# Surrogate-model predictions for real and hypothetical materials (not simulated directly)

Crystal	Symmetry	System	Functional	Remark	Result
HfMn<sub>3</sub>O	Pm-3m	(211)-oriented surface	ML-r²SCAN	-	surface energy 1.58 J/m²
silicon(IV) sulfide	Ibam	Al-for-Si substitution (Al<sub>Si</sub>)	an ML model of the study of a defect (r²SCAN+rVV10, against HSE06's band edges)	further charges may be stable	defect's formation energy in mid-gap, under the growth that favours it 0.21 eV
Ba<sub>4</sub>As<sub>2</sub>Te	P-4	-	ML-HSE	-	predicted band gap 1.70 eV
Ca<sub>2</sub>Cu<sub>2</sub>Te<sub>3</sub>	Pnma	-	ML-HSE	-	electronic permittivity 8.1